| crystal | symmetry | system | method | result |
|---|---|---|---|---|
| LaAg₇Al₆O₁₄ | Imm2, #44 | at 300 K | ML-r²SCAN | isotopically pure lattice thermal conductivity 1.91 W/(m·K) |
| Ag4ZrSe4 | I-42m | - | ML-r²SCAN | mean κ_lat at 300 K with no phonon–isotope scattering (r2SCAN phonon BTE) 0.49 W/(m·K) |
| SrS₃ | P2₁2₁2, #18 | at 300 K | ML-r2SCAN+rVV10 | isotopically pure lattice thermal conductivity 1.09 W/(m·K) |
| Rb₂Co₂PaO₆ | Cm, #8 | at 300 K | ML-r2SCAN+U | isotopically pure lattice thermal conductivity 2.22 W/(m·K) |
| MgAlSiN₃ | Cc, #9 | - | ML-r²SCAN | mean κ_lat at 300 K with no phonon–isotope scattering (r2SCAN phonon BTE) 73 W/(m·K) |
| Gd2GaSb3Pt2PbO18 | P42nm | at 300 K | ML-r²SCAN | isotopically pure lattice thermal conductivity 9.7 W/(m·K) |
| Zr₃TiSb₃Pb₆ClO₁₈ | Cm, #8 | at 300 K | ML-r²SCAN | isotopically pure lattice thermal conductivity 1.37 W/(m·K) |
| BaCu₂(PoO₃)₂Cl₂ | Pmmn, #59 | at 300 K | ML-r²SCAN | isotopically pure lattice thermal conductivity 1.77 W/(m·K) |
| ZnGaPS | I422, #97 | - | ML-r²SCAN | mean κ_lat at 300 K with no phonon–isotope scattering (r2SCAN phonon BTE) 17.1 W/(m·K) |
| Y2CS | P63/mmc | temperature: 300 | ML-r²SCAN | mean κ_lat at 300 K with no phonon–isotope scattering (r2SCAN phonon BTE) 11.2 W/(m·K) |
| KCoO₂ | P6₃/mmc, #194 | at 300 K | ML-r2SCAN+U | isotopically pure lattice thermal conductivity 35 W/(m·K) |
| KNdZnTe₃ | Cmcm, #63 | temperature: 300 | ML-r2SCAN+rVV10 | mean κ_lat at 300 K with no phonon–isotope scattering (r2SCAN phonon BTE) 0.88 W/(m·K) |
| C₇H₇Cl₂NO₂S | P-1, #2 | at 300 K | ML-r²SCAN | isotopically pure lattice thermal conductivity 1.26 W/(m·K) |
| LiCd2AlS4 | P21/m | at 300 K | ML-r2SCAN+rVV10 | isotopically pure lattice thermal conductivity 4.1 W/(m·K) |
| Sc₃Au₃Te₂Sb₂ | I2₁3, #199 | temperature: 300 | ML-r²SCAN | mean κ_lat at 300 K with no phonon–isotope scattering (r2SCAN phonon BTE) 1.19 W/(m·K) |
| Rb₃B₇O₁₂ | P1, #1 | - | ML-r²SCAN | mean κ_lat at 300 K with no phonon–isotope scattering (r2SCAN phonon BTE) 1.17 W/(m·K) |